# Neural-network predictions for possibly hypothetical materials (not simulated directly)

a-Si₀.₉Dy₀.₁O₁.₉₅ on GaN | ML-r²SCAN with hybrid band edges (remark: a learned potential made the glass; this method failed a lab check; 4f levels left out) | Ec(insulator) - Ec(semiconductor) 3.78 eV